Surrogate-model predictions

LaTe (100)/YPt2 (110) / surrogate r²SCAN+rVV10 / work of separation (WoS): 2 J m⁻²
IrGe4 (10-10)/tetragonal PbTiO3 (100) / surrogate r²SCAN+rVV10 (remark: this method failed a lab check: work of separation) / work of separation (WoS): 0.9 J m⁻²
P63/mmc Zn(0001) on F-43m ScPtSb(110) / surrogate r²SCAN+rVV10 (remark: this method failed a lab check: work of separation) / work of separation (WoS): 1.5 J m⁻²
Pb (001) on TiB (210) / surrogate r²SCAN+rVV10 (remark: this method has passed no lab check, and failed one on pairs that react) / interfacial cleavage energy: 1.8 J m⁻²
Ta (110)/SrZnF4 (101) / surrogate r²SCAN+rVV10 (remark: this method failed a lab check: work of separation) / work of separation (WoS): 1.8 J m⁻²
PrCd (100)/CuGaSe2 (101) / surrogate r²SCAN+rVV10 (remark: this method failed a lab check: work of separation) / work of separation (WoS): 2.4 J m⁻²
TiN (001) on Sr-terminated SrVO3 (001) / surrogate r²SCAN+rVV10 (remark: this method has passed no lab check, and failed one on pairs that react) / interfacial cleavage energy: 0.9 J m⁻²
Co2MnSi (111)/Mo (111) / surrogate r²SCAN+rVV10 / work of separation (WoS): 4.8 J m⁻²
PtTe (0001)/Mg (0001) / surrogate r²SCAN+rVV10 / work of separation (WoS): 1 J m⁻²
CrO2 (100)/MgF2 (100) / surrogate r²SCAN+rVV10 (remark: this method failed a lab check: work of separation) / work of separation (WoS): 1.9 J m⁻²
Pt (111)/SrCaGe (100) / surrogate r²SCAN+rVV10 (remark: this method failed a lab check: work of separation) / work of separation (WoS): 2 J m⁻²
TaO2 (100)/CaS (100) / surrogate r²SCAN+rVV10 (remark: this method failed a lab check: work of separation) / work of separation (WoS): 0.5 J m⁻²
CaAgP (0001)/K2PdCl6 (111) / surrogate r²SCAN+rVV10 / work of separation (WoS): 1.5 J m⁻²
La(111) on Mo-ended SrMoO3(001) (cubic perovskite structure) / surrogate r²SCAN+rVV10 (remark: this method has passed no lab check, and failed one on pairs that react) / interfacial cleavage energy: 2.6 J m⁻²
MoB2 (10-14)/LaScO3 (001) / surrogate r²SCAN+rVV10 (remark: this method failed a lab check: work of separation) / work of separation (WoS): 2 J m⁻²
ZnF2 (100)/AgCl (110) / surrogate r²SCAN+rVV10 / work of separation (WoS): 0.6 J m⁻²
fcc Co (111)/MnO (100) / surrogate r²SCAN+rVV10 (remark: this method failed a lab check: work of separation) / work of separation (WoS): 1.4 J m⁻²
TbZn (110)/MnSe (100) / surrogate r²SCAN+rVV10 (remark: this method failed a lab check: work of separation) / work of separation (WoS): 1.7 J m⁻²
Ni (111)/BaHCl (001) / surrogate r²SCAN+rVV10 (remark: this method failed a lab check: work of separation) / work of separation (WoS): 0.6 J m⁻²
Mo (111)/hexagonal CdSe (0001)A / surrogate r²SCAN+rVV10 (remark: this method failed a lab check: work of separation) / work of separation (WoS): 2.3 J m⁻²
NbRh3 (100)/TiTc (100) / surrogate r²SCAN+rVV10 / work of separation (WoS): 5 J m⁻²
AgAlS2 (101)/cubic CdS (110) / surrogate r²SCAN+rVV10 / work of separation (WoS): 0.9 J m⁻²
P-6m2 NbN(10-10) on Pm-3m LaZn(110) / surrogate r²SCAN+rVV10 / work of separation (WoS): 2.7 J m⁻²
CrSb (10-10)/MnAl (001) / surrogate r²SCAN+rVV10 / work of separation (WoS): 2.6 J m⁻²